A fitted model's guesses for real and hypothetical materials (not simulated directly)

- Rb2Se(111) [Fm-3m] grown on HfO2(110) [Fm-3m]: ML-r²SCAN+rVV10 (remark: this method failed a lab check) work of separation 0.61 J/m²
- TeSeO [P21/c]: ML-r²SCAN+rVV10 mean electron mass 0.45 electron masses
- Ba12MgZn2SiAu9 [Pm]: ML-DFT-r2SCAN energy of formation -0.62 eV per atom
- Nd3B2N4 [Immm], (100) surface: ML-DFT-PBEsol work function 3.35 eV
- Ir4BeAl3 [P4/mmm]: ML-DFT-r2SCAN estimated band gap 0.00 eV
- CaCu2O4 [Cmcm]: ML-PBEsol+U static permittivity 25.1
- interface between a-Si0.6Zr0.4O1.22N0.52 and Ge: ML-r²SCAN with hybrid band edges (remark: a learned potential made the glass; this method failed a lab check) electron barrier 2.45 eV
- amorphous Zn65Si21In8Sn6 oxide: ML-r²SCAN+rVV10 (remark: a learned potential made the glass) Young's modulus 92 GPa